Sc5IrZn2 (space group I-42m, #121) / ML-DFT (r2SCAN) / predicted electronic band gap: 0.00 eV
YbFePb2 (space group Cmcm, #63) / ML-DFT (r2SCAN) / predicted electronic band gap: 0.00 eV
In12As12Pt6O49 (space group P-3m1, #164) / ML-DFT (r2SCAN) / predicted electronic band gap: 1.32 eV
LaHfCuAs3 (space group P21/m, #11) / ML-DFT (r2SCAN) / predicted electronic band gap: 0.00 eV
PrPaO4 (space group R-3m) / ML-DFT (r2SCAN) (remark: 4f levels left out) / predicted electronic band gap: 3.52 eV
LuFe10Si2 (space group Immm, #71) / ML-DFT (r2SCAN) / predicted electronic band gap: 0.00 eV
BaPr3H2N4 (space group Pbam, #55) / ML-DFT (r2SCAN) (remark: 4f levels left out) / predicted electronic band gap: 0.36 eV
Ta3Co20B6 (space group Fm-3m, #225) / ML-DFT (r2SCAN) / predicted electronic band gap: 0.00 eV
Ca5LaTe6 (space group C2/m) / ML-r2SCAN+rVV10 / predicted electronic band gap: 0.00 eV
Cs4Na4La3TlCl18 (space group P3, #143) / ML-r2SCAN+rVV10 / predicted electronic band gap: 4.30 eV
Mg3PtN (space group Pm-3m, #221) / ML-DFT (r2SCAN) / predicted electronic band gap: 0.00 eV
BaVO2 (space group R-3m, #166) / ML-DFT (r2SCAN) / predicted electronic band gap: 0.50 eV